Estimates, from a fitted model

# ML-estimated refractive index
Rb3ZnCl5: 1.56
CuSi2MoO8: 1.82
MnVGaSF8: 1.58
Br3GaH15N5: 1.66
K2Mo6O24SrTe2 (P-1): 2.07
KInI4 (Pnna): 1.95
BaH4SeO6: 1.58
AlPbIF4: 1.75